Predictions of a model fitted to DFT for known or invented materials

When YOs on amorphous Al2O3 is calculated with ML-DFT (r2SCAN) (remark: a learned potential made the glass; this method failed a lab check), the effective gate work function φ$_{m}$,eff is 3.4 eV.

We ran ML-r²SCAN+rVV10 with HSE06 band edges on K$_\text{Ba}$ in Ba$_{5}$GeSe$_{6}$ (C2/m, No. 12) (under the most favorable growth conditions for the defect) (remark: further charges may be stable) and found that its formation energy with the Fermi level at midgap is -0.2 eV.

When Se vacancy in SrCa2PbSe3S (P4/mmm) is calculated with ML-r²SCAN+rVV10 with HSE06 band edges (remark: further charges may be stable), the (0/−) thermodynamic transition level above the valence band edge is 1.6 eV.

We ran ML-r²SCAN+rVV10 with HSE06 band edges on the t-ZrO$_{2}$(101)/TaON(111) interface and found that its band offset VBM(ZrO$_{2}$) − VBM(TaON) is -1.4 eV.

When RuAl(110) bonded to MoB(110) (α-MoB structure) is calculated with ML-r²SCAN+rVV10 (remark: this method failed a lab check), the work of separation (WoS) is 4.1 J m⁻².

When Ru2O2(SO4) (P42/mbc) is calculated with ML-r²SCAN+rVV10, the bulk modulus B is 187 GPa.

We ran ML-DFT (r2SCAN) on Sn$_{2}$Ni$_{5}$Y (Immm, No. 71) and found that its modulus of rigidity (G) is 44 GPa.

We ran ML-RPBE on the (201) surface of Pt$_{4}$Te$_{7}$ (Cmmm, No. 65) and found that its E$_{ads}$ of CH$_{3}$ (RPBE) is 1.0 eV.

When the (131) surface of Ta$_{2}$MnSe$_{5}$ (Cmcm, No. 63) is calculated with ML-DFT (r2SCAN), the surface energy γ is 0.3 J m⁻².

We ran ML-r²SCAN+rVV10 on the (010) surface of Rb$_{2}$Se$_{3}$ (Cmc2$_{1}$, No. 36) (from the bulk band edges) and found that its ionization potential is 3.8 eV.

When Ta3Cr12Ga4CoMo (Amm2) is calculated with ML-r²SCAN, quasi-harmonic to first order, the mean linear thermal expansion coefficient at room temperature from r2SCAN is 10 ×10⁻⁶ K⁻¹.

When K$_{3}$AsS$_{4}$ (R3c, No. 161) is calculated with ML-hybrid DFT (HSE06), the optical permittivity ε$_{opt}$ is 3.4.

When neutral v$_\text{In}$ in Cu$_{18}$In$_{4}$AlTi (C2, No. 5) (in the indium-rich limit) is calculated with ML-DFT (r2SCAN), the defect formation energy is 1.6 eV.

We ran ML-DFT (r2SCAN) on glassy Al–Hf–Si–O (13.5 at.% Al, 11.4 at.% Hf, 10.7 at.% Si and 64.4 at.% O) (remark: a learned potential made the glass) and found that its static dielectric constant ε$_{0}$ is 9.

When a ScIr contact to SiGe(110) is calculated with ML-r²SCAN with HSE06 band edges (remark: this method failed a lab check), the Schottky barrier height for electrons is 0.5 eV.

When glassy NiB (atomic ratio Ni:B = 23:77) is calculated with ML-DFT (r2SCAN) (remark: a learned potential made the glass), the ΔE$_{f}$ is 0.1 eV per atom.

We ran ML-hybrid DFT (HSE06) on ZrBaGeO$_{5}$ (C2/c, No. 15) and found that its E$_{f}$ is -2.8 eV per atom.

When Na$_\text{Cd}$ in SnCdLi$_{2}$Se$_{2}$S$_{2}$ (Fmm2, No. 42) is calculated with ML-hybrid DFT (HSE06) (remark: further charges may be stable), the (0/−) thermodynamic transition level above the valence band edge is 0.4 eV.

We ran ML-r²SCAN with HSE06 band edges on a Tl contact to ZnO(000$\bar{1}$) (remark: this method failed a lab check) and found that its Schottky barrier height for electrons is 0.8 eV.

We ran ML-DFT (r2SCAN) on Rb2PO3F (Pnma) and found that its static ε$_{r}$ is 6.1.

When bilayer ZrMoTe4 is calculated with ML-r²SCAN+rVV10 (remark: this method failed a lab check), the interlayer separation energy is 0.35 J m⁻².

When Pt$_{3}$P$_{2}$Se (P$\bar{3}$m1, No. 164) is calculated with ML-DFT (r2SCAN), the modulus of rigidity (G) is 31 GPa.

When a dilute Zr solute in W (Im$\bar{3}$m, No. 229) is calculated with ML-DFT (r2SCAN), the enthalpy of solution from the pure element is 0.1 eV.

When MgSc2S4 (Cm) is calculated with ML-DFT (r2SCAN), the estimated band gap is 1.6 eV.